The room-temperature ML-estimated volume per atom for NaGa is approximately 21.8 Å³.